Machine-learning estimates, not calculations

ML-r2SCAN gives Br_O–V_O pair in the +1 charge state in GeO2 (rutile) a rate-limiting migration barrier of 3.72 eV. ML-r2SCAN predicts that the -1 state of substitutional Cu on the Si sublattice diffusing with a Si vacancy in SiC (4H) has an energy barrier for diffusion (excluding formation) of 3.9 eV. ML-estimated HSE06 gives Si(i)(-2) in germanium a diffusion barrier of 0.81 eV. surrogate r2SCAN predicts that the Ti interstitial, q = +2 in tetragonal ZrO2 has an energy barrier for diffusion (excluding formation) of 2.12 eV. ML-predicted r2SCAN gives Nb on interstitial sites with charge +3 in ZnSe (F-43m) (zinc-blende) a diffusion barrier of 1.37 eV.